Machine-learning estimates, not calculations

Task: estimate the ML-estimated r²SCAN+rVV10 result for the AuCu3-type TmIn$_{3}$(100)/hexagonal NbSe$_{2}$(0001) interface.
Answer: work of separation 1.46 J/m²

Task: estimate the ML-estimated r²SCAN+rVV10 result for P4/mmm Ba2Nb5O9(001) on Fm-3m NaBr(100) (remark: this method failed a lab check: work of separation).
Answer: work of separation 0.95 J/m²